Estimates for ideal, clean interfaces

Ga(010) on MgB2(10−11) (aluminium diboride structure) by estimated r²SCAN+rVV10 (remark: this method has passed no lab check, and failed one on pairs that react) -> W_sep 2.04 J m⁻²
Fm-3m GeTe(111) on R-3m Bi2Te3(0001) by estimated r²SCAN+rVV10 -> W_sep 0.42 J m⁻²
P63/mmc BN(0001) on R-3m BaTiF6(11-20) by estimated r²SCAN+rVV10 -> W_sep 0.31 J m⁻²
InN(11-20) [P6_3mc]/MgGeAs2(001) [I-42d] stack by estimated r²SCAN+rVV10 -> W_sep 2.21 J m⁻²